According to ML-r2SCAN+rVV10 with HSE06 band edges, bromine replacing oxygen (Br(O)) in GeO2 (germania) (Fdd2) (under the most favorable growth conditions for the defect) (remark: further charges may be stable) has a formation energy for EF in the middle of the band gap of 0.94 eV. According to ML-r2SCAN with HSE06 band edges, vanadium replacing cadmium in ordered CdGe0.5Si0.5P2 (I-4) (under the most favorable growth conditions for the defect) (remark: further charges may be stable) has a formation energy for EF in the middle of the band gap of 1.36 eV. According to ML-r2SCAN+rVV10 with HSE06 band edges, fluorine replacing oxygen (F(O)) in TiSnO3 (P2_1/m) (under the most favorable growth conditions for the defect) (remark: further charges may be stable) has a formation energy for EF in the middle of the band gap of 0.37 eV. At the ML-r2SCAN+rVV10 with HSE06 band edges level, sulfur replacing oxygen (S(O)) in Te3SeO8 (P-1) (under the most favorable growth conditions for the defect) (remark: further charges may be stable) shows a formation energy for EF in the middle of the band gap of 3.44 eV. According to an ML model of the study of a defect (r2SCAN, against HSE06's band edges), a germanium interstitial defect (Ge(i)) in Cu2CdSnSe2S2 (C2) (remark: further charges may be stable) has a defect formation energy (DFE) with EF at the center of the band gap, under defect-favoring growth conditions of 2.55 eV. At the ML-r2SCAN with HSE06 band edges level, lanthanum replacing calcium (La(Ca)) in CaCuO2 (Pna2_1) (under the most favorable growth conditions for the defect) (remark: further charges may be stable) shows a formation energy for EF in the middle of the band gap of 0.52 eV. According to ML-r2SCAN with HSE06 band edges, germanium replacing sulfur (Ge(S)) in SiN2S2O8F6 (C2/m) (under the most favorable growth conditions for the defect) (remark: further charges may be stable) has a formation energy for EF in the middle of the band gap of 2.76 eV. According to ML-r2SCAN with HSE06 band edges, an oxygen vacancy (V(O)) in Ba2HfSi2O8 (I-42m) (under the most favorable growth conditions for the defect) (remark: further charges may be stable) has a formation energy for EF in the middle of the band gap of 0.65 eV. At the ML-r2SCAN with HSE06 band edges level, O on S's site in Ta2Ni3S8 (Pbam) (in the growth that favours it most) (remark: further charges may be stable) shows a formation energy for EF in the middle of the band gap of 0.83 eV. At the ML model of the study of a defect (r2SCAN, against HSE06's band edges) level, aluminum replacing titanium (Al(Ti)) in ZnTiO3 (zinc metatitanate) (R3c) (remark: further charges may be stable) shows a defect formation energy (DFE) with EF at the center of the band gap, under defect-favoring growth conditions of 0.30 eV. According to ML-r2SCAN with HSE06 band edges, an arsenic vacancy (V(As)) in MgGa4As4Se (R3m) (under the most favorable growth conditions for the defect) (remark: further charges may be stable) has a formation energy for EF in the middle of the band gap of 2.51 eV. According to an ML model of the study of a defect (r2SCAN+rVV10, against HSE06's band edges), a carbon interstitial defect (C(i)) in CaS (calcium sulfide) (Cmcm) (remark: further charges may be stable) has a defect formation energy (DFE) with EF at the center of the band gap, under defect-favoring growth conditions of 4.33 eV. At the ML-r2SCAN with HSE06 band edges level, Bi vacancy in BiPO (P213) (in the growth that favours it most) (remark: further charges may be stable) shows a formation energy for EF in the middle of the band gap of 1.85 eV. According to ML-r2SCAN+rVV10 with HSE06 band edges, As on Al's site in InAl2AsP2 (Cmc21) (in the growth that favours it most) (remark: further charges may be stable) has a formation energy for EF in the middle of the band gap of 1.69 eV. At the ML model of the study of a defect (r2SCAN, against HSE06's band edges) level, oxygen replacing hydrogen (O(H)) in C2H6N4S (C2/c) (remark: further charges may be stable) shows a defect formation energy (DFE) with EF at the center of the band gap, under defect-favoring growth conditions of 1.74 eV. At the ML model of the study of a defect (r2SCAN, against HSE06's band edges) level, a gold interstitial defect (Au(i)) in SrTiO3 (STO) (Pm-3m) (remark: further charges may be stable) shows a defect formation energy (DFE) with EF at the center of the band gap, under defect-favoring growth conditions of 5.87 eV. According to ML-r2SCAN with HSE06 band edges, an oxygen self-interstitial (O(i)) in Ba2Mo2SeSO12 (P-1) (under the most favorable growth conditions for the defect) (remark: further charges may be stable) has a formation energy for EF in the middle of the band gap of 1.99 eV. According to an ML model of the study of a defect (r2SCAN+rVV10, against HSE06's band edges), nickel replacing lanthanum (Ni(La)) in CaLaO2I (P2_1/m) (remark: further charges may be stable) has a defect formation energy (DFE) with EF at the center of the band gap, under defect-favoring growth conditions of 1.67 eV. According to ML-r2SCAN with HSE06 band edges, a platinum vacancy (V(Pt)) in Pt3GeO8 (C222) (under the most favorable growth conditions for the defect) (remark: further charges may be stable) has a formation energy for EF in the middle of the band gap of 4.59 eV. According to ML-r2SCAN with HSE06 band edges, fluorine replacing oxygen (F(O)) in Bi4O5Br2 (P2_1) (under the most favorable growth conditions for the defect) (remark: further charges may be stable) has a formation energy for EF in the middle of the band gap of -0.30 eV. According to an ML model of the study of a defect (r2SCAN, against HSE06's band edges), an oxygen vacancy (V(O)) in Be2GeON2 (Cmc2_1) (remark: further charges may be stable) has a defect formation energy (DFE) with EF at the center of the band gap, under defect-favoring growth conditions of 2.18 eV. At the ML-r2SCAN with HSE06 band edges level, erbium replacing yttrium (Er(Y)) in YTaO4 (yttrium tantalate) (C2/c) (under the most favorable growth conditions for the defect) (remark: further charges may be stable) shows a formation energy for EF in the middle of the band gap of 0.04 eV. According to ML-r2SCAN+rVV10 with HSE06 band edges, Ni on In's site in In2MoO4(TeO3)2 (P21/c) (in the growth that favours it most) (remark: further charges may be stable) has a formation energy for EF in the middle of the band gap of 0.74 eV. According to ML-r2SCAN+rVV10 with HSE06 band edges, O on Se's site in RbBSe3 (P21/c) (in the growth that favours it most) (remark: further charges may be stable) has a formation energy for EF in the middle of the band gap of 0.82 eV.